Surrogate-model predictions

SnO [P4/nmm], Mg migration by the interstitial mechanism, tetragonal, charge +2 / surrogate HSE06 / hopping barrier for long-range diffusion: 0.62 eV
anatase TiO2, Ta at a Ti site next to a N_i interstitial / ML-HSE06 (remark: shallow levels aren't counted) / +4/+3 charge-state transition energy above the VBM: 1.53 eV